Rough figures, taken from calculations and perturbed at random

HfO2 (space group Pca21), N_O-Sr_Hf pair | approximate HSE06 | -2/-3 level, VBM-referenced 2.76 eV